Estimates for ideal, clean interfaces

## Pm-3m TiRe(100) on Pm-3m VTc(110)
estimated r2SCAN+rVV10 results
work of separation: 5.94 J m⁻²

## Si-terminated X1 oxyorthosilicate-type La2SiO5 (010)/Al3Sc (111) interface
estimated r2SCAN+rVV10 results
remark: this method failed a lab check: a work of adhesion's change between two substrates
work of separation: 0.97 J m⁻²

## Im-3m W(110) on P-3m1 Ge2Sb2Te5(0001)
estimated r2SCAN+rVV10 results
remark: this method failed a lab check: work of separation
work of separation: 1.88 J m⁻²

## trigonal BaMg2As2 (0001) covered by bcc Li (110)
estimated r2SCAN+rVV10 results
remark: this method failed a lab check: work of separation
work of separation: 0.96 J m⁻²

## cubic Mo3Ge (100) covered by cubic CoAl (100)
estimated r2SCAN+rVV10 results
work of separation: 5.74 J m⁻²

## Pnnm InS(101) on F-43m CdSe(110)
estimated r2SCAN+rVV10 results
work of separation: 0.39 J m⁻²

## Fd-3m PrMg2(100) on P4/nmm SnO(001)
estimated r2SCAN+rVV10 results
remark: this method failed a lab check: work of separation
work of separation: 1.05 J m⁻²

## cubic PbS (110) covered by tetragonal Pb2ZrTiO6 (100) [perovskite (110)]
estimated r2SCAN+rVV10 results
work of separation: 0.98 J m⁻²

## orthorhombic Ta3N5 (110) covered by hcp Er (10-10)
estimated r2SCAN+rVV10 results
remark: this method failed a lab check: work of separation
work of separation: 3.51 J m⁻²

## rhombohedral RbLaO2 (0001) covered by cubic CoSi (111)
estimated r2SCAN+rVV10 results
remark: this method failed a lab check: work of separation
work of separation: 0.65 J m⁻²

## zircon-type HfSiO4 (110) covered by face-centered cubic Ni (100)
estimated r2SCAN+rVV10 results
remark: this method failed a lab check: work of separation
work of separation: 1.21 J m⁻²

## Pm-3m CoAl(110) on P2/c YTaO4(001)
estimated r2SCAN+rVV10 results
remark: this method failed a lab check: work of separation
work of separation: 1.02 J m⁻²

## Fe(110) on N-ended TaN(10−12) (tungsten carbide structure)
estimated r2SCAN+rVV10 results
remark: this method has passed no lab check, and failed one on pairs that react
work of separation: 3.15 J m⁻²

## P63/mmc NiSb(0001) on P6/mmm YB2(11-20)
estimated r2SCAN+rVV10 results
work of separation: 3.51 J m⁻²

## Im-3m W(111) on Pnma Ni3B(010)
estimated r2SCAN+rVV10 results
work of separation: 5.81 J m⁻²

## rhombohedral CsGeI3 (11-20) covered by face-centered cubic Ag (111)
estimated r2SCAN+rVV10 results
remark: this method failed a lab check: work of separation
work of separation: 0.39 J m⁻²